Formula; Symmetry; Method; Formation energy [eV per atom]
Y2CoNiB2N2; P-4m2, no. 115; ML-PBEsol; -1.2
LiZn2Si; Cmcm, no. 63; ML-r2SCAN; -0.1
Ta6O; C2/m, no. 12; ML-r2SCAN; -0.6
SrCr5Te3; P-62m, no. 189; ML-r2SCAN; -0.4